Nb4VW3 (Pmmm, #47)
functional: ML-r²SCAN
imaginary relative permittivity (2nk) at 633 nm: 23.4